Within ML-r2SCAN, Y6Fe15Ge6Te5C (C2/m) is found to have a resistivity times mean free path of 56 ×10⁻¹⁶ Ω m².

Within ML-r2SCAN, cubic MnNi4Zn (F-43m) is found to have a resistivity times mean free path of 10 ×10⁻¹⁶ Ω m².

hexagonal CaPd3SiC (P6/mmm) was studied in ML-r2SCAN, where its resistivity times mean free path equals 13 ×10⁻¹⁶ Ω m².

tetragonal SrMgZnIr2 (P4/mmm) was studied in ML-r2SCAN, where its resistivity times mean free path equals 19 ×10⁻¹⁶ Ω m².

Within ML-r2SCAN, trigonal SiHg4Ir2O9 (P-3m1) is found to have a resistivity times mean free path of 54 ×10⁻¹⁶ Ω m².

Within ML-r2SCAN+rVV10, monoclinic Ba28Te8IrPd7Se15 (P2/m) is found to have a resistivity times mean free path of 214 ×10⁻¹⁶ Ω m².

Within ML-r2SCAN, rhombohedral Y4Nb3ZnIr3Au2 (R-3m) is found to have a resistivity times mean free path of 23 ×10⁻¹⁶ Ω m².

monoclinic Y3SnSe2 (C2/c) was studied in ML-r2SCAN+rVV10, where its resistivity times mean free path equals 25 ×10⁻¹⁶ Ω m².

Within ML-r2SCAN, hexagonal ErNi2Al3 (P6/mmm) is found to have a resistivity times mean free path of 15 ×10⁻¹⁶ Ω m².

Within ML-r2SCAN, orthorhombic ScCoIn2 (Cmcm) is found to have a resistivity times mean free path of 22 ×10⁻¹⁶ Ω m².

Y2Al3GaCo12 (F-43m) was studied in ML-r2SCAN, where its resistivity times mean free path equals 15 ×10⁻¹⁶ Ω m².

orthorhombic La2PdGe (Amm2) was studied in ML-r2SCAN, where its resistivity times mean free path equals 48 ×10⁻¹⁶ Ω m².

Within ML-r2SCAN, monoclinic Zr7Ti2Zn3Fe3N6 (C2/c) is found to have a resistivity times mean free path of 34 ×10⁻¹⁶ Ω m².

monoclinic Au8Sn3Bi3 (C2/m) was studied in ML-r2SCAN, where its resistivity times mean free path equals 17 ×10⁻¹⁶ Ω m².

Within ML-r2SCAN, orthorhombic PdAlGe (Pnma) is found to have a resistivity times mean free path of 14 ×10⁻¹⁶ Ω m².

Within ML-r2SCAN, CoRu3Sb2 (C2/m) is found to have a resistivity times mean free path of 23 ×10⁻¹⁶ Ω m².